Estimated by a model fitted to DFT

Task: estimate the ML-estimated HSE06 result for diffusion of interstitial hydrogen in α-quartz silicon(IV) oxide (singly negative).
Answer: migration barrier 0.74 eV

Task: estimate the surrogate HSE06 result for the silicon-nitrogen pair (Si_Zr–N_i) in monoclinic zirconium(IV) oxide (remark: shallow levels aren't counted).
Answer: trap level E_t − E_v (2+/3+) 1.53 eV